Values estimated by a neural network for possibly hypothetical materials.

1. a-Dy₀.₈Si₀.₂O₁.₆/InAs: ML-r2SCAN with hybrid band edges (remark: a learned potential made the glass; this method failed a lab check; 4f levels left out) conduction band lineup (Dy₀.₈Si₀.₂O₁.₆ measured from InAs) 3.5 eV
2. CsLiLa2Se4 (Cmcm): ML-r²SCAN electronic contribution to the dielectric constant from r2SCAN 5.2
3. YZr₂N₃ (C2/m, #12): ML-r²SCAN compression modulus 232 GPa
4. InGa₂SbAs₂ (Fmm2, #42), substitutional sulfur impurity at the arsenic site (SAs), in the growth that favours it most: ML-r2SCAN+rVV10 with HSE06 band edges (remark: further charges may be stable) ΔH_f (E_F = E_VBM + E_g/2) 0.6 eV